Formula & Symmetry & Method & Work function Φ [eV] \\
\hline
(111)-oriented Ti$_{5}$Sn surface & Cmcm & ML-r²SCAN & 3.81 \\